Estimated by a model fitted to DFT

estimated r2SCAN+rVV10 predicts that hexagonal Sc₅Ge₃(0001) deposited on face-centered cubic Rh(100) has a work of interfacial separation of 4.24 J m-2. estimated r2SCAN+rVV10 gives cubic ZrIr₃(110) deposited on MgCu2-type HfMo₂(100) a work of interfacial separation of 6.17 J m-2. estimated r2SCAN+rVV10 gives orthorhombic YSi(010) deposited on H-phase Ti₂AlN(101̄0) a work of interfacial separation of 1.27 J m-2. estimated r2SCAN+rVV10 gives Ru(0001) on Sr-ended SrMoO3(001) (cubic perovskite structure) (remark: this method has passed no lab check, and failed one on pairs that react) a work of separation (WoS) of 1.41 J m-2. estimated r2SCAN+rVV10 predicts that face-centered cubic Pt(100) deposited on mullite-type Bi₂Al₄O₉(001) (remark: this method failed a lab check: work of separation) has a work of interfacial separation of 1.03 J m-2. estimated r2SCAN+rVV10 gives tetragonal Zr₂Si(101) deposited on cubic LaZn(110) a work of interfacial separation of 2.36 J m-2. estimated r2SCAN+rVV10 predicts that cubic TmAu(110) deposited on orthorhombic Ru₂Si(100) has a work of interfacial separation of 3.71 J m-2. estimated r2SCAN+rVV10 gives γ-Ni(110) deposited on cubic V₃Sb(111) a work of interfacial separation of 4.94 J m-2. estimated r2SCAN+rVV10 gives orthorhombic LaRhO₃(001) deposited on tetragonal SnO(001) a work of interfacial separation of 1.11 J m-2. estimated r2SCAN+rVV10 predicts that orthorhombic YSi(001) deposited on orthorhombic Cu₃Sn(100) has a work of interfacial separation of 1.96 J m-2. estimated r2SCAN+rVV10 predicts that half-Heusler YNiSb(110) deposited on orthorhombic Ag₃PS₄(100) has a work of interfacial separation of 1.96 J m-2. estimated r2SCAN+rVV10 predicts that hexagonal Nb₅N₆(101̄0) deposited on tetragonal Hf₂Si(101) has a work of interfacial separation of 3.77 J m-2. estimated r2SCAN+rVV10 gives hexagonal C(0001) deposited on tetragonal Sr₂Nb₅O₉(001) a work of interfacial separation of 0.9 J m-2. estimated r2SCAN+rVV10 gives orthorhombic PtSi(100) deposited on tetragonal TaRu(101) a work of interfacial separation of 3.89 J m-2. estimated r2SCAN+rVV10 predicts that cubic Cu₃Au(100) deposited on orthorhombic Y₃TaO₇(010) (remark: this method failed a lab check: work of separation) has a work of interfacial separation of 1.03 J m-2. estimated r2SCAN+rVV10 predicts that hexagonal Pm(0001) deposited on hexagonal BN(0001) (remark: this method failed a lab check: work of separation) has a work of interfacial separation of 0.38 J m-2. estimated r2SCAN+rVV10 gives spinel MgSc₂S₄(110) deposited on cubic SrZrO₃(110) a work of interfacial separation of 1.33 J m-2. estimated r2SCAN+rVV10 gives Fm-3m Pd(111) on P-31c Ti3O(0001) a work of interfacial separation of 5.71 J m-2. estimated r2SCAN+rVV10 predicts that α-Co₂Si(001) deposited on orthorhombic V₂B₃(010) has a work of interfacial separation of 4.86 J m-2. estimated r2SCAN+rVV10 gives the Cu(001)/C49-structured ZrSi₂(001) interface (remark: this method has passed no lab check, and failed one on pairs that react) a work of separation (WoS) of 2.98 J m-2. estimated r2SCAN+rVV10 predicts that P-6m2 MoC(11-20) on Pnma Sr2Si(001) (remark: this method failed a lab check: work of separation) has a work of interfacial separation of 2.01 J m-2. estimated r2SCAN+rVV10 predicts that P21/m ZrS3(001) on P6322 BaAl2O4(0001) has a work of interfacial separation of 0.39 J m-2. estimated r2SCAN+rVV10 predicts that the TiAl(101)/orthorhombic perovskite-structured NaTaO₃(010) interface (remark: this method failed a lab check: a work of adhesion's change between two substrates) has a work of separation (WoS) of 0.96 J m-2. estimated r2SCAN+rVV10 predicts that Cmcm TiSi2(010) on P6222 NbSi2(10-10) has a work of interfacial separation of 3.34 J m-2. estimated r2SCAN+rVV10 gives F-43m InP(110) on Fm-3m GeTe(110) a work of interfacial separation of 0.82 J m-2. estimated r2SCAN+rVV10 predicts that tetragonal NiF₂(100) deposited on trigonal SrMg₂N₂(0001) has a work of interfacial separation of 1.02 J m-2. estimated r2SCAN+rVV10 gives cubic Laves phase NdMg₂(110) deposited on anosovite-type Ta₃N₅(001) (remark: this method failed a lab check: work of separation) a work of interfacial separation of 2.57 J m-2. estimated r2SCAN+rVV10 gives CsCl-type HoMg(110) deposited on L12 TmIn₃(110) a work of interfacial separation of 2.13 J m-2. estimated r2SCAN+rVV10 predicts that I4/mmm WSi2(001) on P-3m1 TiSe2(0001) has a work of interfacial separation of 0.99 J m-2. estimated r2SCAN+rVV10 gives CaF2-type NiSi₂(110) deposited on orthorhombic SrH₂(100) (remark: this method failed a lab check: work of separation) a work of interfacial separation of 1.12 J m-2. estimated r2SCAN+rVV10 gives cubic ErSb(100) deposited on tetragonal CuAu(110) a work of interfacial separation of 1.8 J m-2. estimated r2SCAN+rVV10 gives cubic SiGe(110) deposited on cubic ErAuSn(110) a work of interfacial separation of 2.13 J m-2.